Estimates from a network trained on simulations for materials that may not exist (not first-principles results)

Task: estimate the ML-DFT-r2SCAN result for the (20-1) surface of V4NiPt3 in C2/m.
Answer: tensile surface stress averaged over directions 1.26 N/m